Values estimated by a neural network.

compound  theory  remark  refractive index n at λ = 633 nm
glassy 38.9Ta2O5·47.2GeO2·13.9SrO  ML-r2SCAN with HSE06's shift  a learned potential made the glass; this method failed a lab check  1.924
amorphous Ta72Sr23P5 oxide  ML-r2SCAN with HSE06's shift  a learned potential made the glass; this method failed a lab check  1.972
glassy 43.8SiO2·37.9HfO2·18.3Ta2O5  ML-r2SCAN with HSE06's shift  a learned potential made the glass; this method failed a lab check  1.840
glassy 78SnO2·7.7Al2O3·12.1ZnO·2.2Ga2O3  ML-r2SCAN with HSE06's shift  a learned potential made the glass; this method failed a lab check  2.021
glassy 75SiO2·15SrO·10WO3  ML-r2SCAN with HSE06's shift  a learned potential made the glass; this method failed a lab check  1.577
glassy 57.1HfO2·24.3Ta2O5·18.6Y2O3  ML-r2SCAN with HSE06's shift  a learned potential made the glass; this method failed a lab check  2.082
amorphous Hf51Y33Al16 oxide  ML-r2SCAN with HSE06's shift  a learned potential made the glass; this method failed a lab check  2.002
amorphous Si58Li28Sr14 oxide  ML-r2SCAN with HSE06's shift  a learned potential made the glass; this method failed a lab check  1.557
amorphous In35Sn27Ga20Co18 oxide  ML-r2SCAN with HSE06's shift  a learned potential made the glass; this method failed a lab check  2.054
amorphous Si59Ba23Ni18 oxide  ML-r2SCAN with HSE06's shift  a learned potential made the glass; this method failed a lab check  1.637
amorphous Al66Bi34 oxynitride with 8% N  ML-r2SCAN with HSE06's shift  a learned potential made the glass; this method failed a lab check  2.033
amorphous La37B36Y27 oxide  ML-r2SCAN with HSE06's shift  a learned potential made the glass; this method failed a lab check  1.903
amorphous Y45Al37Cr18 oxide  ML-r2SCAN with HSE06's shift  a learned potential made the glass; this method failed a lab check  1.925
glassy 69.3SiO2·30.7La2O3  ML-r2SCAN with HSE06's shift  a learned potential made the glass; this method failed a lab check  1.793
glassy Al0.37Hf0.35La0.28O1.02N0.437  ML-r2SCAN with HSE06's shift  a learned potential made the glass; this method failed a lab check  2.128
glassy Pb0.41Hf0.41Si0.18O1.429N0.108  ML-r2SCAN with HSE06's shift  a learned potential made the glass; this method failed a lab check  2.123
glassy B55C25N20 (ρ = 2.033 g/cm³)  ML-r2SCAN with HSE06's shift  a learned potential made the glass; this method failed a lab check  2.586
amorphous Bi86As14 oxide  ML-r2SCAN with HSE06's shift  a learned potential made the glass; this method failed a lab check  2.305
glassy 65.5SiO2·14.9B2O3·19.5ZnO  ML-r2SCAN with HSE06's shift  a learned potential made the glass; this method failed a lab check  1.512
glassy 37.8B2O3·51.9SiO2·10.4Al2O3  ML-r2SCAN with HSE06's shift  a learned potential made the glass; this method failed a lab check  1.472
amorphous Zr52Ba40Co8 oxynitride with 9% N  ML-r2SCAN with HSE06's shift  a learned potential made the glass; this method failed a lab check  2.033
glassy Y0.73Al0.27O0.475N0.683  ML-r2SCAN with HSE06's shift  a learned potential made the glass; this method failed a lab check  2.306
amorphous Ta61Ti28Mo11 oxide  ML-r2SCAN with HSE06's shift  a learned potential made the glass; this method failed a lab check  2.165
glassy Al0.53Si0.47O0.488N0.831  ML-r2SCAN with HSE06's shift  a learned potential made the glass; this method failed a lab check  1.906
glassy 60.6ZrO2·21.2La2O3·18.2SiO2  ML-r2SCAN with HSE06's shift  a learned potential made the glass; this method failed a lab check  2.041
amorphous Hf47Zr27Al26 oxide  ML-r2SCAN with HSE06's shift  a learned potential made the glass; this method failed a lab check  2.040
glassy Si0.84Lu0.16O0.768N0.768  ML-r2SCAN with HSE06's shift  a learned potential made the glass; this method failed a lab check  1.848
glassy 84HfO2·10.5Ta2O5·5.5ZrO2  ML-r2SCAN with HSE06's shift  a learned potential made the glass; this method failed a lab check  2.116
glassy 24.2Sc2O3·41ZrO2·34.8HfO2  ML-r2SCAN with HSE06's shift  a learned potential made the glass; this method failed a lab check  2.133
glassy Si0.64Hf0.36O1.825N0.117  ML-r2SCAN with HSE06's shift  a learned potential made the glass; this method failed a lab check  1.714
amorphous Zn75In13Ga12 oxide  ML-r2SCAN with HSE06's shift  a learned potential made the glass; this method failed a lab check  2.072
glassy 38.5Ta2O5·26.7MgO·25.2ZrO2·9.6Y2O3  ML-r2SCAN with HSE06's shift  a learned potential made the glass; this method failed a lab check  2.066